Machine-learned estimates follow: all values approximate what the named method would give, and none is a calculation or measurement. Some random noise has been added.

For the interstitial binding energy (relative to the existing neutral cluster and a distant neutral interstitial, positive if bound) for one Li atom in an interstitial position held at the vacancy-dopant cluster C4V in Ge, the surrogate HSE value is 3.2 eV.
For the binding energy of the added interstitial for interstitial Cu added to a dopant-vacancy complex of composition Be4V in diamond cubic Si (Fd3̄m) (remark: all defects neutral), the surrogate HSE value is 2.0 eV.
If surrogate HSE is used for the Ni interstitial attached to the vacancy-centred Sn3V cluster in α-Ge (remark: all defects neutral), the resulting incremental interstitial binding energy is 2.25 eV.
Modelling Ba on a lattice site paired with a Pt interstitial in diamond-cubic Ge with surrogate HSE, one finds that the E_bind (neutral pair from neutral constituents, positive if bound) is 2.4 eV.
This section concerns a single Zn3V defect in diamond cubic Si (Fd-3m) with one Hf atom in an interstitial position attached (remark: all defects neutral), whose stepwise interstitial binding energy in surrogate HSE is about 2.35 eV.
If surrogate HSE is used for the palladium–sodium complex (Pd_Ge–Na_i) in zinc-blende SiGe (ordered mixed crystal), the resulting binding energy (positive if they attract) (between neutral defects) is about 1.3 eV.
According to surrogate HSE, the pair binding energy (neutral defects, isolated defects minus complex) for Li on Ge's site next to interstitial Zr in zinc-blende SiGe (F-43m, an ordered alloy) equals 3.4 eV.
Evaluating the total binding energy (neutral cluster relative to all its separate neutral parts, positive if bound) for a complex of one vacancy and one Si and two B on adjoining lattice sites in diamond-cubic Ge (Fd-3m) with surrogate HSE gives about 0.37 eV.
The surrogate HSE prediction for the sequential binding energy (energy with which the preformed neutral cluster holds one further neutral interstitial) of interstitial W held at a single As2V defect in Si is 2.44 eV.
Within the surrogate HSE approximation, the binding energy (positive if they attract) (between neutral defects) for Sc on Ge's site next to interstitial Zn in zinc-blende SiGe (F-43m, an ordered alloy) takes the value 3.5 eV.
For S on Si's site next to interstitial Ti in diamond cubic Si (Fd-3m), we find the surrogate HSE binding energy (positive if they attract) (between neutral defects) to be 1.23 eV.
